Output of a DFT surrogate for known or invented materials:

| Formula | Functional | Remark | Interfacial cleavage energy [J/m^2] |
|---|---|---|---|
| Pb(001) on top of TiSi-terminated Ti5Si3(10−11) | ML-r2SCAN+rVV10 | this method failed a lab check | 1.6 |
| Pd(111) on top of TiN(001) | ML-r2SCAN+rVV10 | this method failed a lab check | 2.8 |
| Rh(111) on SiC(110) (zinc blende structure) | ML-r2SCAN+rVV10 | this method failed a lab check | 4.1 |
| CoAl(110) on top of Al-terminated Ti2AlN(0001) | ML-r2SCAN+rVV10 | this method failed a lab check | 3.6 |
| V(110) on ReO3(110) (rhenium trioxide structure) | ML-r2SCAN+rVV10 | this method failed a lab check | 4.6 |
| Ru(0001) on top of TiSi-terminated Ti5Si3(10−11) | ML-r2SCAN+rVV10 | this method failed a lab check | 4.6 |
| Mo(110) on top of LiYF4(101) | ML-r2SCAN+rVV10 | this method failed a lab check | 0.6 |
| Fe(110) on V-ended VB2(0001) (aluminium diboride structure) | ML-r2SCAN+rVV10 | this method failed a lab check | 5.3 |